Estimated by a model fitted to DFT

The Mg_Al-Mg_Al pair in α-Al2O3 was studied in surrogate HSE06, where its binding energy (positive if they attract) (Mg_Al(0) + Mg_Al(+1) → Mg_Al–Mg_Al(+1)) equals 0.51 eV. Within ML-predicted HSE06, a nearest-neighbor pair of interstitial chromium and interstitial beryllium in monoclinic ZrO2 is found to have a binding energy for Be_i(0) + Cr_i(0) → Be_i–Cr_i(0) of 0.73 eV. As in place of one N atom paired with Ti at an Al site in 2H-AlN was studied in ML-HSE06, where its binding energy (positive if they attract) (Fermi level at the conduction band's bottom) equals 0.68 eV. Within estimated HSE06, a Cu atom occupying a Ga site paired with a F atom at an interstitial site in wurtzite GaN is found to have an energy lowering upon pairing, Cu_Ga(-1) + F_i(-1) → Cu_Ga–F_i(-2) of -0.02 eV. Within ML-estimated HSE06, the Pd_Si-Mn_i complex in diamond cubic Si (space group Fd-3m) is found to have a pair binding energy at total charge +1 of 1.29 eV. Within estimated HSE06, the Cd_Hf-Te_O pair in monoclinic HfO2 is found to have a binding energy in the neutral charge state of 3.92 eV. Within estimated HSE06, an extra, interstitial N atom beside As at a N site in β-Si3N4 (space group P63/m) is found to have an energy gain upon As_N(0) + N_i(-3) → As_N–N_i(-3) of 0.72 eV.